ML estimates for possibly hypothetical materials:

1. DyTa3S6 (P6322): ML-DFT-HSE06 (remark: 4f levels left out) predicted energy gap 1.00 eV
2. film of MoTa on ZrO2: ML-DFT-r2SCAN (remark: a learned potential made the glass) unrelaxed interfacial separation energy per unit area 3.28 J m-2